Properties predicted by machine learning for real and hypothetical materials (not first-principles results)

[ML-r²SCAN+U] CaCrFeAsO₆ (P1): electron effective mass = 7 m_0